Estimates from a network trained on simulations for possibly hypothetical materials

Al0.625Ga0.375As0.625Sb0.375/Hg0.3125Zn0.6875Se on InP(001) | ML-HSE06 + spin-orbit coupling (remark: this method failed a lab check) | conduction band offset E_c(Hg₀.₃₁₂₅Zn₀.₆₈₇₅Se) − E_c(Al₀.₆₂₅Ga₀.₃₇₅As₀.₆₂₅Sb₀.₃₇₅): -1.00 eV
MgSe₀.₅S₀.₅/GaSb₀.₅As₀.₅, pseudomorphic on InP(001) | ML-HSE06 + spin-orbit coupling (remark: this method failed a lab check) | conduction band offset E_c(GaAs₀.₅Sb₀.₅) − E_c(MgS₀.₅Se₀.₅): -0.54 eV
Mg₀.₀₆₂₅Cd₀.₉₃₇₅Se/Ga₀.₂₅In₀.₇₅P, pseudomorphic on AlSb(110) | ML-HSE06 + spin-orbit coupling (remark: this method failed a lab check) | conduction band offset E_c(In₀.₇₅Ga₀.₂₅P) − E_c(Cd₀.₉₃₇₅Mg₀.₀₆₂₅Se): -0.16 eV
Si/Ge₀.₂₅Si₀.₇₅, pseudomorphic on Ge(110) | ML-HSE06 + spin-orbit coupling (remark: this method failed a lab check) | conduction band offset E_c(Si₀.₇₅Ge₀.₂₅) − E_c(Si): 0.14 eV
GaN/In0.125Al0.875Sb on AlN(0001) | ML-HSE06 + spin-orbit coupling (remark: this method failed a lab check) | conduction band offset E_c(In₀.₁₂₅Al₀.₈₇₅Sb) − E_c(GaN): -0.29 eV
In0.125Ga0.875As0.5625P0.4375/In0.625Al0.25Ga0.125As0.25P0.75 on GaAs(001) | ML-HSE06 + spin-orbit coupling (remark: this method failed a lab check) | conduction band offset E_c(In₀.₆₂₅Al₀.₂₅Ga₀.₁₂₅As₀.₂₅P₀.₇₅) − E_c(In₀.₁₂₅Ga₀.₈₇₅As₀.₅₆₂₅P₀.₄₃₇₅): 0.02 eV
GaAs/Al₀.₉₃₇₅Ga₀.₀₆₂₅As₀.₆₂₅P₀.₃₇₅, pseudomorphic on GaSb(001) | ML-HSE06 + spin-orbit coupling (remark: this method failed a lab check) | conduction band offset E_c(Al₀.₉₃₇₅Ga₀.₀₆₂₅As₀.₆₂₅P₀.₃₇₅) − E_c(GaAs): 0.40 eV
ZnO/Al₀.₆₂₅In₀.₃₇₅N, pseudomorphic on GaN(0001) | ML-HSE06 + spin-orbit coupling (remark: this method failed a lab check) | conduction band offset E_c(In₀.₃₇₅Al₀.₆₂₅N) − E_c(ZnO): -0.01 eV
GaP0.125Sb0.875/In0.375Al0.625As on In0.25Al0.75As(001) | ML-HSE06 + spin-orbit coupling (remark: this method failed a lab check) | conduction band offset E_c(In₀.₃₇₅Al₀.₆₂₅As) − E_c(GaP₀.₁₂₅Sb₀.₈₇₅): -0.09 eV
AlAs/Al0.4375Ga0.5625As on In0.6875Al0.3125P(001) | ML-HSE06 + spin-orbit coupling (remark: this method failed a lab check) | conduction band offset E_c(Al₀.₄₃₇₅Ga₀.₅₆₂₅As) − E_c(AlAs): 0.17 eV
In₀.₅₆₂₅Al₀.₁₈₇₅Ga₀.₂₅As/In₀.₅Al₀.₄₃₇₅Ga₀.₀₆₂₅As, pseudomorphic on In₀.₂₅Ga₀.₇₅As(001) | ML-HSE06 + spin-orbit coupling (remark: this method failed a lab check) | conduction band offset E_c(In₀.₅Al₀.₄₃₇₅Ga₀.₀₆₂₅As) − E_c(In₀.₅₆₂₅Al₀.₁₈₇₅Ga₀.₂₅As): 0.28 eV
AlSb₀.₂₅As₀.₇₅/ZnTe₀.₃₇₅S₀.₆₂₅, pseudomorphic on GaAs(001) | ML-HSE06 + spin-orbit coupling (remark: this method failed a lab check) | conduction band offset E_c(ZnS₀.₆₂₅Te₀.₃₇₅) − E_c(AlAs₀.₇₅Sb₀.₂₅): 0.09 eV
InAs/Al0.9375Ga0.0625As0.25Sb0.75 on In0.9375Al0.0625As0.4375Sb0.5625(001) | ML-HSE06 + spin-orbit coupling (remark: this method failed a lab check) | conduction band offset E_c(Al₀.₉₃₇₅Ga₀.₀₆₂₅As₀.₂₅Sb₀.₇₅) − E_c(InAs): 1.19 eV
Ge₀.₇₅Si₀.₂₅/Ge₀.₂₈₁₂₅Si₀.₇₁₈₇₅, pseudomorphic on Si(001) | ML-HSE06 + spin-orbit coupling (remark: this method failed a lab check) | conduction band offset E_c(Si₀.₇₁₈₇₅Ge₀.₂₈₁₂₅) − E_c(Si₀.₂₅Ge₀.₇₅): -0.18 eV
Zn₀.₃₇₅Cd₀.₆₂₅S₀.₀₆₂₅Se₀.₉₃₇₅/Al₀.₁₈₇₅Ga₀.₈₁₂₅As₀.₈₇₅P₀.₁₂₅, pseudomorphic on GaP₀.₅Sb₀.₅(001) | ML-HSE06 + spin-orbit coupling (remark: this method failed a lab check) | conduction band offset E_c(Al₀.₁₈₇₅Ga₀.₈₁₂₅As₀.₈₇₅P₀.₁₂₅) − E_c(Zn₀.₃₇₅Cd₀.₆₂₅S₀.₀₆₂₅Se₀.₉₃₇₅): 0.46 eV
CdTe/Hg₀.₆₂₅Cd₀.₃₇₅Se₀.₂₅Te₀.₇₅, pseudomorphic on Hg₀.₀₆₂₅Cd₀.₉₃₇₅Te(001) | ML-HSE06 + spin-orbit coupling (remark: this method failed a lab check) | conduction band offset E_c(Hg₀.₆₂₅Cd₀.₃₇₅Se₀.₂₅Te₀.₇₅) − E_c(CdTe): -0.93 eV